{"formula": "Hf4Rh2In5", "sg": "P2/m", "case": "(112) surface", "xc": "ML-PBEsol", "surface formation energy [J/m^2]": 1.41}